## P63/mmc Hf(0001) on P-3m1 Er2O2Se(01-11)
ML-r2SCAN+rVV10 with HSE06 band edges results
remark: this method failed a lab check; 4f levels left out
electron barrier: 0.58 eV